ScWN3 (No. 11), O atom occupying a N lattice site by ML-HSE (remark: further charges may be stable) → transition level ε(0/+1) measured from the VBM 2.27 eV